Predictions of a model fitted to DFT for real and hypothetical materials (not simulated directly):

Formula, Symmetry, Case, Method, Result
Pt2AlP7F24, Pm, (101) surface, ML-r²SCAN+rVV10, surface energy 0.10 J/m2
Hf3SnO2(PO4)4, Cm, "neutral O vacancy, O-rich", ML-r2SCAN meta-GGA, formation energy 3.66 eV